Surrogate-model predictions

{"compound": "P6/mmm LaCu2(0001) on Fm-3m SrCl2(111)", "method": "ML-estimated r²SCAN+rVV10", "remark": "this method failed a lab check: work of separation", "work of separation [J/m^2]": 0.36}
{"compound": "cubic Nb(110) on SnSe(010) [Cmcm]", "method": "ML-estimated r²SCAN+rVV10", "remark": "this method failed a lab check: work of separation", "work of separation [J/m^2]": 2.5}
{"compound": "hexagonal MoN(10-10) on hexagonal CuScO2(11-20)", "method": "ML-estimated r²SCAN+rVV10", "remark": "this method failed a lab check: work of separation", "work of separation [J/m^2]": 1.58}
{"compound": "Pmn21 Cu2HgSiSe4(010) on Pmn21 Ag3AsS4(010)", "method": "ML-estimated r²SCAN+rVV10", "work of separation [J/m^2]": 0.68}
{"compound": "orthorhombic SrCaGe(100) on orthorhombic CsS(010)", "method": "ML-estimated r²SCAN+rVV10", "work of separation [J/m^2]": 0.51}
{"compound": "orthorhombic TiGe2(010) on orthorhombic IrGe(001)", "method": "ML-estimated r²SCAN+rVV10", "work of separation [J/m^2]": 2.57}
{"compound": "film of TiAl(101) on C(111) (diamond structure)", "method": "ML-estimated r²SCAN+rVV10", "remark": "this method failed its lab check", "work of separation [J/m^2]": 2.19}
{"compound": "hexagonal Nb2GaC(0001) on hexagonal NiAs(10-11)", "method": "ML-estimated r²SCAN+rVV10", "work of separation [J/m^2]": 4.19}